Surrogate-model predictions

α-Al(111) with a trigonal Sb$_2$Te(0001) overlayer | surrogate r2SCAN+rVV10 | ideal work of separation (W$_{sep}$) 0.7 J m⁻²
cubic CdTe(100) with an AuCu3-type TmIn$_3$(110) overlayer | surrogate r2SCAN+rVV10 (remark: this method failed a lab check: work of separation) | ideal work of separation (W$_{sep}$) 1.11 J m⁻²
interface between Ba(110) and ZnAl$_2$O$_4$(001) (spinel type) | surrogate r2SCAN+rVV10 (remark: this method failed a lab check: a work of adhesion's change between two substrates) | separation work 1.46 J m⁻²
orthorhombic Ag$_3$Sn(001) with a rhombohedral Ti$_8$C$_5$(01-12) overlayer | surrogate r2SCAN+rVV10 | ideal work of separation (W$_{sep}$) 2.26 J m⁻²
Pm-3n Mo3Ga(100) on P41212 SiO2(001) | surrogate r2SCAN+rVV10 (remark: this method failed a lab check: work of separation) | ideal work of separation (W$_{sep}$) 3.2 J m⁻²
cubic NaCl(100) with a monoclinic HfS$_3$(001) overlayer | surrogate r2SCAN+rVV10 | ideal work of separation (W$_{sep}$) 0.22 J m⁻²
α-Al(100) with a cubic LaRh$_2$(111) overlayer | surrogate r2SCAN+rVV10 | ideal work of separation (W$_{sep}$) 2.89 J m⁻²
M'-GdTaO$_4$(001) with a rhombohedral La$_4$Ti$_3$O$_{12}$(10-14) overlayer | surrogate r2SCAN+rVV10 | ideal work of separation (W$_{sep}$) 1.56 J m⁻²
rock-salt PaAs(100) with a tetragonal CrO$_2$(100) overlayer | surrogate r2SCAN+rVV10 | ideal work of separation (W$_{sep}$) 2.81 J m⁻²
NaCl-type NdSb(100) with a L12 CuAu$_3$(100) overlayer | surrogate r2SCAN+rVV10 | ideal work of separation (W$_{sep}$) 1.8 J m⁻²
orthorhombic SrNbO$_3$(010) with an α-Al(111) overlayer | surrogate r2SCAN+rVV10 | ideal work of separation (W$_{sep}$) 1.52 J m⁻²
cubic Cs$_2$SnCl$_6$(111) with a hexagonal ZnS(10-10) overlayer | surrogate r2SCAN+rVV10 | ideal work of separation (W$_{sep}$) 0.28 J m⁻²
R-3m PtCoO2(0001) on I-42d CdSnAs2(110) | surrogate r2SCAN+rVV10 (remark: this method failed a lab check: work of separation) | ideal work of separation (W$_{sep}$) 3.64 J m⁻²
interface between La(111) and RuSi(110) (caesium chloride type) | surrogate r2SCAN+rVV10 (remark: this method has passed no lab check, and failed one on pairs that react) | separation work 2.74 J m⁻²
C15 PrMg$_2$(100) with a cubic NbO(110) overlayer | surrogate r2SCAN+rVV10 | ideal work of separation (W$_{sep}$) 2.5 J m⁻²
P63/mmc Mg(10-11) on I-42d CuGaS2(101) | surrogate r2SCAN+rVV10 (remark: this method failed a lab check: work of separation) | ideal work of separation (W$_{sep}$) 1.3 J m⁻²